None of the values below was calculated or measured; each is a machine-learned estimate of what the named method would yield. Some random noise has been added.

ML-DFT (r2SCAN) puts the segregation energy (negative when the best interface site is more stable than a site inside the semiconductor) for a single Zn atom replacing Si located at the Si(111)/ScIr boundary (remark: an idealized interface) at about -1.9 eV.
Property: best-site segregation energy (interface minus semiconductor interior); system: PtGa2 on Si(111) with one Pt atom in an interstitial position at the interface (remark: an idealized interface); ML-DFT (r2SCAN) value: -1.4 eV.
Question: For the Ga-on-Ge substitution at the interface of Ge(100) with an overlayer of NiSi (MnP type) (remark: an idealized interface), what is the interfacial segregation energy (energy at the preferred interface site, taking the semiconductor interior as zero) in ML-DFT (r2SCAN)? Answer: -0.34 eV.
ML-DFT (r2SCAN) predicts the interface segregation energy for one Pt atom in an interstitial position at the plane of contact between ErZn12 (relaxed from COD 1524775) and SiGe(110) (remark: an idealized interface) to be -2.5 eV.
Entry for an extra Fe atom between lattice sites at an interface site in the Pd (fcc)/SiGe(100) stack (remark: an idealized interface): ML-DFT (r2SCAN) segregation energy (energy change on moving the dopant from inside the semiconductor to its most stable interface site) = -1.72 eV.
The segregation energy (dopant energy at the best interface site minus that inside the semiconductor) that ML-DFT (r2SCAN) assigns to Mg on a host lattice site at the interface of RhSb on Si(100) (remark: an idealized interface) is -3.0 eV.
ML-DFT (r2SCAN) puts the segregation energy per atom (most stable interface position minus a position inside the semiconductor) for S at an interstitial site at the interface of Si(100) with an overlayer of a-ErLaO3 (remark: an idealized interface; a learned potential made the glass) at -2.5 eV.
For the best-site segregation energy (interface minus semiconductor interior) of an extra W atom between lattice sites at the interface of LaGe on Ge(110) (remark: an idealized interface), ML-DFT (r2SCAN) yields -3.41 eV.
With ML-DFT (r2SCAN), the segregation energy per dopant atom for the Nb3Rh/Si(110) heterointerface hosting the C_i defect (remark: an idealized interface) is -3.4 eV.
